Within ML-r²SCAN, Ti2AlH2 (101) (space group I4/mmm) is found to have a surface energy σ of 1.8 J/m2. Within ML-r²SCAN, V3RuZr8 (space group P3m1) is found to have a K_0 of 108 GPa. Ag(111) on InTaO4(010) (wolframite structure) was studied in ML-r2SCAN+rVV10 (remark: this method failed a lab check), where its interfacial cleavage energy equals 1.0 J/m2. FrEuPS4 (space group P2_1/m) was studied in ML-HSE06, where its predicted band gap E_g equals 2.2 eV. Mg2ZrO4 (001) (space group P4_2/ncm) was studied in ML-r²SCAN, where its surface energy σ equals 1.1 J/m2. Within ML-r²SCAN, SrCaRh2Si2 (space group P4mm) is found to have a free-carrier plasma frequency of 3.3 eV. amorphous SiO2/HfO2 with an oxide layer of 75% Eu and 25% Tl was studied in ML-r²SCAN (remark: a learned potential made the glass; this method failed a lab check; the HfO2 is largely crystalline), where its shift in threshold voltage equals -0.62 V. Zn5Te4S (space group Imm2) was studied in ML-r2SCAN+rVV10, where its K_0 equals 56 GPa.